Approximate values from a learned model for possibly hypothetical materials

With an ML model of a dielectric-dependent hybrid + SOC, we obtain for β-AlGaO3/β-AlIn0.5Ga0.5O3, strained to β-AlGaO3 (−201) (remark: this method failed a lab check) a valence band lineup (first layer measured from the second layer) of -0.53 eV. Calculations on crystalline W3RuC4/a-HfO2, interfacial oxygen 2 nm⁻² with ML-r2SCAN (remark: a learned potential made the glass; this method failed a lab check) yield an EWF of 4.90 eV. Calculations on AgTaF6 (001) [P4_2/mcm] contacted by V5Si3 (100) [I4/mcm] with ML-r²SCAN+rVV10 with HSE06 band edges (remark: this method failed a lab check) yield a φBn of 1.09 eV. Calculations on amorphous Sb43Se42Te15 with ML-r²SCAN with HSE06's shift (remark: a learned potential made the glass; this method failed a lab check) yield an estimated Tauc bandgap Eg of 1.01 eV. With ML-r2SCAN, we obtain for B2Co13Nd3 (P6/mmm) an intrinsic resistivity at 300 K of 58 μΩ·cm. Calculations on amorphous In0.4Ga0.3Al0.19Zn0.11O1.445 with ML-r²SCAN+rVV10 (remark: a learned potential made the glass) yield a volumetric mass density of 5.62 g/cc. Calculations on BaCuErS3 (P-31c) with ML-r2SCAN yield a mh* of 1.05 m0. Calculations on amorphous As60Ta40 oxynitride with 29% N with ML-r2SCAN (remark: a learned potential made the glass) yield a formation energy of -1.83 eV per atom. With ML-r²SCAN+rVV10, we obtain for F3OSb (P4/nmm) a bulk modulus K of 49.4 GPa. Calculations on the point defect Ga(In) in ordered Ga0.2In0.8P (Imm2) (in the growth that favours it most) with ML-r²SCAN with HSE06 band edges (remark: further charges may be stable) yield a formation energy (EF = Eg/2) of -0.02 eV. Calculations on the (130) surface of Pt2InZn3 (Cmcm) with ML-r²SCAN+rVV10 yield a vacuum work function of 4.43 eV. Calculations on the point defect Br(i) in HfSe3Tl2 (P2_1/m) (in the growth that favours it most) with ML-r²SCAN+rVV10 with HSE06 band edges (remark: further charges may be stable) yield a formation energy (EF = Eg/2) of 1.71 eV.